These calculated values have been blurred a little, so none is exact.

Checked the approximate r2SCAN meta-GGA work of adhesion W$_{ad}$ for rigid separation for CdTa on amorphous HfO2 (remark: a learned potential made the glass) and got about 0.87 J/m2.
Density functional theory with approximate r2SCAN with HSE06 band edges puts the Schottky barrier Φ$_p$ for a W$_3$Si/a-ZrO$_2$ gate stack (remark: a learned potential made the glass; doubtful) at 3.64 eV.
The band offset VBM(Ge) − VBM(Si) for the Ge-on-Si(111) heterointerface, according to approximate r2SCAN meta-GGA, is about 0.8 eV.
We consider a silicon–yttrium defect pair (Si$_{Hf}$–Y$_{Hf}$) in zircon-type hafnium silicate, for which the approximate r2SCAN meta-GGA (-1/-2) CTL above the VBM is about 4.21 eV.
With exchange and correlation described by approximate HSE06 + spin-orbit coupling, the shift in the Schottky barrier for electrons for P substituting for Si in atomic plane 5 of the interface between amorphous Ti$_{0.33}$(Si,Ge)0.67 and Si$_{0.5}$Ge$_{0.5}$ (site 1, coordinated by 2 Ge and 2 Si, sample 2) is about -1.37 eV.
Going by approximate HSE06 + spin-orbit coupling, the band offset VBM(In$_{0.1875}$Al$_{0.625}$Ga$_{0.1875}$P) − VBM(Al$_{0.125}$Ga$_{0.875}$As$_{0.25}$P$_{0.75}$) for In0.1875Al0.625Ga0.1875P/Al0.125Ga0.875As0.25P0.75 on GaP(001) should be -0.52 eV.
Using approximate r2SCAN (VASP, unrelaxed, k points: 4), we find that the shift in the Schottky barrier for electrons for Al for Si in the film (site 7, with 7 Ti and 3 Si as neighbours) at a contact of amorphous Ti0.50Si0.50 on Si, sample 6 is about 0.01 eV.
As for a vacancy–vacancy defect pair (V$_{Al}$–V$_{O}$) in theta-aluminum oxide, the (-2/-3) CTL above the VBM with approximate HSE06 hybrid DFT comes out at about 4.87 eV.
The approximate HSE06 hybrid DFT prediction for the binding energy (neutral defects, positive if bound) of a boron–sulfur defect pair (B$_{C}$–S$_{C}$) in carbon (Fd$\bar{3}$m, no. 227) is 6.39 eV.
